TiBa on amorphous ZrO2 by ML-r2SCAN meta-GGA (remark: a learned potential made the glass; this method failed a lab check) -> Φ_m,eff 3.56 eV
crystalline Nb3ScN4 on amorphous HfO2 by ML-r2SCAN meta-GGA (remark: a learned potential made the glass; this method failed a lab check) -> Φ_m,eff 3.61 eV
crystalline HfVN2 on amorphous HfO2 by ML-r2SCAN meta-GGA (remark: a learned potential made the glass; this method failed a lab check) -> Φ_m,eff 3.52 eV
Lu₃Si electrode on Al₂O₃ by ML-r2SCAN meta-GGA (remark: a learned potential made the glass; this method failed a lab check) -> Φ_m,eff 3.39 eV
SrZr on amorphous HfO2 by ML-r2SCAN meta-GGA (remark: a learned potential made the glass; this method failed a lab check) -> Φ_m,eff 3.25 eV
crystalline Nb3TaC4 on amorphous Al2O3 with 7 O/nm² between them by ML-r2SCAN meta-GGA (remark: a learned potential made the glass; this method failed a lab check) -> Φ_m,eff 4.57 eV
largely disordered TiZr electrode on HfO₂ by ML-r2SCAN meta-GGA (remark: a learned potential made the glass; this method failed a lab check) -> Φ_m,eff 3.58 eV
CdRh electrode on HfO₂ by ML-r2SCAN meta-GGA (remark: a learned potential made the glass; this method failed a lab check) -> Φ_m,eff 4.01 eV